Rough figures, taken from calculations and perturbed at random

We ran approximate HSE06 on interstitially diffusing C with charge -2 in litharge-type SnO (remark: In r2SCAN a form with the displaced host atom further from the guest, or the host further rearranged, lies up to 0.8 eV below the lowest compact form) and found that its energy barrier for diffusion (excluding formation) (within the (0 0 1) plane) is 0.99 eV.
We ran approximate HSE06 on diffusing C interstitials [+4] in Hf0.5Zr0.5O2 in hafnia's polar orthorhombic form, with Hf and Zr in alternate (001) planes and found that its long-range migration barrier (along [1 0 0]) is 0.49 eV.
We ran approximate r2SCAN on Mn_int in charge state +2 in wurtzite GaN (unpaired electrons: 5) and found that its migration barrier (within the (0 0 1) plane) is 1.83 eV.
We ran approximate r2SCAN on Sn atom at an interstitial site carrying total charge +4 in LiTaO3 (space group R3c) (rhombohedral) (remark: In r2SCAN the search met a form with two or more host atoms on other elements' sites, 2.0 eV under the path's top) and found that its migration barrier (in all three dimensions) is 4.06 eV.